| Crystal | Symmetry | System | Theory | Remark | Result |
|---|---|---|---|---|---|
| cubic PbTe(100) on a trigonal Ge₂Sb₂Te₅(0001) substrate | - | - | ML-r²SCAN+rVV10 with HSE06 band edges | - | VBO (film relative to the substrate) -0.07 eV |
| orthorhombic Mn₂Pd | Cmmm | V_Mn migration, path: the easiest | ML-r²SCAN on a learned potential's paths | - | migration energy 0.75 eV |
| CuZn(110)/Li-terminated LiAlO₂(101) | - | - | ML-r²SCAN+rVV10 with HSE06 band edges | - | barrier height ΦBn 2.87 eV |
| rhombohedral CrMnF₆ | R3̄ | at 300 K | ML-r²SCAN+U | - | phonon thermal conductivity of the isotopically pure crystal 10.4 W/m·K |
| TiSi₂(010) [Cmcm] deposited on orthorhombic Ag₂SeO₄(001) | - | - | ML-r²SCAN+rVV10 | this method failed a lab check | ideal work of separation (W_sep) 3.39 J/m² |
| amorphous Sb14As19Si11S56 | - | - | ML-r²SCAN+D3 | a learned potential made the glass | form. energy -0.29 eV atom⁻¹ |
| tetragonal ScNb₂O₆ | P4₂/mnm | - | ML-r²SCAN | - | G 98 GPa |
| amorphous In83Te17 oxide | - | - | ML-r²SCAN+rVV10 | a learned potential made the glass | modulus of elasticity in tension 93 GPa |